Calculated results with some random noise added

| compound | space group | system | method | remark | result |
|---|---|---|---|---|---|
| Ge | Fd-3m | B migration by the vacancy mechanism, diamond-cubic, on Ge's site, paired with a vacancy of Ge, charge -1 | approximate r2SCAN meta-GGA | At the lowest form or the saddle a carrier is only weakly bound, and spreads over much of the supercell | migration barrier for 3D diffusion 1.89 eV |
| HfO2 | P21/c | In migration by the interstitial mechanism, monoclinic, charge +1 | approximate r2SCAN meta-GGA | - | migration barrier within the (1 0 0) plane 1.94 eV |
| corundum alumina | - | interstitial Sb diffusion, +5 charge state | approximate r2SCAN meta-GGA | In r2SCAN a form with the displaced host atom further from the guest, or the host further rearranged, lies up to 0.7 eV below the lowest compact form | migration barrier for 3D diffusion 4.74 eV |
| zircon-type hafnium silicate | - | interstitial B diffusion, -1 charge state | approximate HSE06 hybrid DFT | - | migration energy along [0 1 0] 1.72 eV |
| zinc-blende cadmium telluride | - | diffusion of the Zn_Cd-V_Cd complex, -2 charge state | approximate HSE06 hybrid DFT | - | migration barrier for 3D diffusion 1.32 eV |
| hexagonal lanthanum oxide | - | interstitial Ar diffusion, neutral | approximate r2SCAN meta-GGA | - | migration barrier within the (0 0 1) plane 0.83 eV |
| Si2N2O | Cmc21 | K migration by the interstitial mechanism, orthorhombic, charge +1 | approximate r2SCAN meta-GGA | - | migration energy along [0 0 1] 0.41 eV |
| wurtzite gallium nitride | - | interstitial Ti diffusion, +2 charge state, unpaired electrons: 2 | approximate r2SCAN meta-GGA | If the spin changes on the way, to 0 unpaired electrons, the barrier in r2SCAN could be as low as 1.26 eV; If the spin changes on the way, to 0 unpaired electrons, the barrier in HSE06 could be as low as 1.52 eV | migration barrier within the (0 0 1) plane 1.18 eV |
| AlAs | F-43m | F migration by the interstitial mechanism, zinc-blende, charge -1 | approximate r2SCAN meta-GGA | - | migration barrier for 3D diffusion 1.82 eV |
| bcc molybdenum | - | diffusion of the Ge_Mo-V_Mo complex | approximate r2SCAN meta-GGA | - | migration barrier for 3D diffusion 1.79 eV |
| zinc-blende gallium arsenide | - | interstitial Ge diffusion, neutral | approximate r2SCAN meta-GGA | - | migration barrier for 3D diffusion 0.83 eV |
| SiGe | F-43m | Mg migration by the interstitial mechanism, ordered zinc-blende, charge +2 | approximate r2SCAN meta-GGA | - | migration barrier for 3D diffusion 0.88 eV |
| zinc-blende ZnSe | - | diffusion of the Si_Zn-V_Zn complex, neutral | approximate r2SCAN meta-GGA | - | migration barrier for 3D diffusion 1.54 eV |
| Y2O3 | Ia-3 | He migration by the interstitial mechanism, bixbyite, charge 0 | approximate HSE06 hybrid DFT | - | migration barrier for 3D diffusion 0.37 eV |
| orthorhombic yttrium fluoride | - | interstitial Ca diffusion, +2 charge state | approximate r2SCAN meta-GGA | - | migration energy along [0 1 0] 0.95 eV |
| fcc rhodium | - | diffusion of the W_Rh-V_Rh complex | approximate r2SCAN meta-GGA | - | migration barrier for 3D diffusion 2.67 eV |
| bulk 2H-tungsten disulfide | - | interstitial Mg diffusion, +2 charge state | approximate r2SCAN meta-GGA | - | migration barrier within the (0 0 1) plane 1.27 eV |
| InP | F-43m | vanadium migration by the interstitial mechanism, zinc-blende, charge +2, unpaired electrons: 3 | approximate r2SCAN meta-GGA | - | migration barrier for 3D diffusion 0.83 eV |
| monoclinic zirconia | - | interstitial Pt diffusion, neutral | approximate r2SCAN meta-GGA | The lowest form's or the saddle's largest moves, in the smaller cell and then in HSE06, add up to over 0.8 Å, so HSE06's value is less sure | migration barrier within the (1 0 0) plane 2.31 eV |
| BN | F-43m | Ar migration by the interstitial mechanism, zinc-blende, charge 0 | approximate HSE06 hybrid DFT | - | migration barrier for 3D diffusion 1.16 eV |
| rhombohedral lanthanum aluminate | - | interstitial Si diffusion, +4 charge state | approximate HSE06 hybrid DFT | r2SCAN's barrier changed by +0.31 eV from the smaller supercell to the larger, so it may not be converged in the cell's size | migration barrier for 3D diffusion 0.78 eV |
| 4H-silicon carbide | - | interstitial Cr diffusion, neutral | approximate r2SCAN meta-GGA | At the highest saddle the closed shell isn't the lowest electronic state; If the spin changes on the way, to 2 unpaired electrons, the barrier in r2SCAN in the smaller cell could be as low as 3.01 eV; If the spin changes on the way, to 4 unpaired electrons, the barrier in r2SCAN could be as low as 2.60 eV; If the spin changes on the way, to 4 unpaired electrons, the barrier in HSE06 could be as low as 2.50 eV | migration barrier within the (0 0 1) plane 3.31 eV |
| α-quartz germanium dioxide | - | interstitial Ga diffusion, +3 charge state | approximate HSE06 hybrid DFT | - | migration energy along [0 0 1] 0.02 eV |
| ZnTe | F-43m | In migration by the interstitial mechanism, zinc-blende, charge +3 | approximate HSE06 hybrid DFT | In r2SCAN a form with the displaced host atom further from the guest, or the host further rearranged, lies up to 0.9 eV below the lowest compact form | migration barrier for 3D diffusion 0.89 eV |
| hcp titanium | - | diffusion of the Co_Ti-V_Ti complex | approximate r2SCAN meta-GGA | The search reached its limit of time before it had tried every likely hop, so a lower path is likelier than usual | migration barrier for 3D diffusion 0.78 eV |
| C | Fd-3m | Sb migration by the interstitial mechanism, diamond-cubic, charge +1, unpaired electrons: 2 | approximate HSE06 hybrid DFT | The final single points moved r2SCAN's barrier by +0.16 eV, so it depends on the k-points, or on which electronic state a run finds; If the spin changes on the way, to 0 unpaired electrons, the barrier in r2SCAN could be as low as 5.20 eV; If the spin changes on the way, to 0 unpaired electrons, the barrier in HSE06 could be as low as 5.27 eV | migration barrier for 3D diffusion 6.65 eV |
| bulk 2H-tungsten diselenide | - | interstitial Br diffusion, +1 charge state | approximate r2SCAN meta-GGA | - | migration barrier within the (0 0 1) plane 0.51 eV |
| fluorite-type calcium fluoride | - | interstitial Hf diffusion, +2 charge state, unpaired electrons: 2 | approximate r2SCAN meta-GGA | - | migration barrier for 3D diffusion 3.17 eV |
| tetragonal strontium titanate | - | interstitial Co diffusion, +3 charge state, unpaired electrons: 2 | approximate HSE06 hybrid DFT | If the spin changes on the way, to 4 unpaired electrons, the barrier in HSE06 could be as low as 1.76 eV | migration barrier for 3D diffusion 1.6 eV |
| ZrSiO4 | I41/amd | As migration by the interstitial mechanism, zircon-type, charge +3 | approximate r2SCAN meta-GGA | - | migration energy along [0 0 1] 1.38 eV |
| Si | Fd-3m | vanadium migration by the interstitial mechanism, diamond-cubic, charge +2, unpaired electrons: 3 | approximate HSE06 hybrid DFT | - | migration barrier for 3D diffusion 1.86 eV |
| hcp ruthenium | - | diffusion of the Si_Ru-V_Ru complex | approximate r2SCAN meta-GGA | - | migration barrier for 3D diffusion 1.69 eV |